Crystal & Method & Interface energy [J/m²] \\
\hline
Re on α-Ga2O3(0001) & ML-r2SCAN & 2.15 \\
Pt2Si/InGaP2(001) interface & ML-r2SCAN & 0.75 \\
Au3Cu on H-terminated diamond(110) & ML-r2SCAN & -0.12 \\
Pt2Te3/Si(110) interface & ML-r2SCAN & 0.11 \\
Rh2Si on CdZnTe2(110) & ML-r2SCAN & 1.12 \\
YGa2/O-terminated diamond(001) interface & ML-r2SCAN & -4.14 \\
Hf5Sn3 on Ga2AsP(001) & ML-r2SCAN & -0.03 \\
AuPb3/c-BN(110) interface & ML-r2SCAN & 3.43 \\
OsO2/Si(001) interface, with interfacial Er & ML-r2SCAN & -3.76 \\
RhSn on ZnSe(001) & ML-r2SCAN & 1.07 \\
Mo3Si/Ga2AsP(001) interface & ML-r2SCAN & 1.39 \\
PdSb2 on CdZnTe2(001) & ML-r2SCAN & 0.80 \\
Pt2Te3/Si(111) interface, with interfacial Sn & ML-r2SCAN & 0.06 \\
Sc5Si3 on Si(111), with segregated S & ML-r2SCAN & -0.15 \\
HfNi2Ga/AlGaN2(10-10) interface & ML-r2SCAN & 0.76 \\
YGa6/4H-SiC(000-1) interface & ML-r2SCAN & 1.42 \\